Surrogate-model predictions

The Alᵢ–Na_Al complex in wurtzite aluminum nitride was studied in ML-estimated DFT-HSE06, where its binding energy (positive if they attract) (between neutral defects) equals 9.12 eV.

The Nᵢ–Fe_Ti complex in anatase (titania) was studied in ML-DFT-HSE06, where its binding energy (positive if they attract) (between neutral defects) equals 1.3 eV.